Estimates, from a fitted model

# ML-estimated bulk modulus [gigapascals]; ML-estimated Debye temperature θ_D [K]; ML-estimated volume per atom [Å³]; ML-estimated rigidity modulus [gigapascals]; ML-estimated thermal conductivity [W/(m K)]
K7Co3Ni2O10 is 46.1 290 16.82 17 2.17
Si4Ag15 is 100 230 16.46 31 40.8
In8AlYb2 is 50 180 25.2 20 25.9
CrLaSO6 [P-31c] is 108 450 12.59 48 3.65
HgS0.6O0.4 is 34.4 130 20.9 14 0.86
Zn1.41Cu0.59 is 104 370 13.79 48 105
VC2 is 231 900 8.79 160 38.4
Ga12Mn2Ti is 83 340 17.05 57 12.9